Surrogate-model predictions for materials that may not exist (not calculations):

| crystal | space group | theory | static dielectric constant κ |
|---|---|---|---|
| Co2Sb2O5 | P-1 | ML-r2SCAN+U and HSE06 | 11.1 |
| Y24Cu7TiO48 | P1 | ML-r2SCAN+U, with HSE06's ε∞ | 16.7 |
| Ba2CaO3 | Fddd | ML-r²SCAN | 39.1 |
| Sn3(V2O7)2 | P-1 | ML-r2SCAN+U and HSE06 | 27.7 |